Surrogate-model predictions

I4/mmm Ca4Sb2O(001) on Ibam Ba2ZnAs2(010) / ML-r²SCAN+rVV10 / work per unit area to separate the interface into two free surfaces 0.9 J m⁻²
IrSi(011) deposited on Y₂C(10-14) / ML-r²SCAN+rVV10 / work per unit area to separate the interface into two free surfaces 3.14 J m⁻²
Im-3m Cr(111) on P63/mmc WS2(0001) / ML-r²SCAN+rVV10 (remark: this method failed a lab check: work of separation) / work per unit area to separate the interface into two free surfaces 1.12 J m⁻²
Ni₃Sn₄(001) deposited on CaZn₂As₂(0001) / ML-r²SCAN+rVV10 (remark: this method failed a lab check: work of separation) / work per unit area to separate the interface into two free surfaces 1.06 J m⁻²
Zr(0001) deposited on Al₄C₃(0001) / ML-r²SCAN+rVV10 (remark: this method failed a lab check: work of separation) / work per unit area to separate the interface into two free surfaces 3.04 J m⁻²
IrSi(101) deposited on BaAl₂Te₄(100) / ML-r²SCAN+rVV10 (remark: this method failed a lab check: work of separation) / work per unit area to separate the interface into two free surfaces 0.69 J m⁻²
RbTmO₂(10-14) deposited on Cu₃VS₄(110) / ML-r²SCAN+rVV10 / work per unit area to separate the interface into two free surfaces 1.01 J m⁻²
Pm-3m PrCd(100) on I4/mmm TiAl3(101) / ML-r²SCAN+rVV10 / work per unit area to separate the interface into two free surfaces 2.6 J m⁻²
Ru(10-10) deposited on Zr₂Si(211) / ML-r²SCAN+rVV10 / work per unit area to separate the interface into two free surfaces 5.16 J m⁻²
TaN-terminated Ta₂N(10−11) (ε-Fe2N structure)/Nb(110) interface / ML-r²SCAN+rVV10 (remark: this method has passed no lab check, and failed one on pairs that react) / reversible work per unit area to separate the interface into two free surfaces 3.52 J m⁻²
Au(111) deposited on LiTl(110) / ML-r²SCAN+rVV10 / work per unit area to separate the interface into two free surfaces 1.81 J m⁻²
Ni₂B(112) (CuAl2 structure)/La(001) interface / ML-r²SCAN+rVV10 (remark: this method has passed no lab check, and failed one on pairs that react) / reversible work per unit area to separate the interface into two free surfaces 3.76 J m⁻²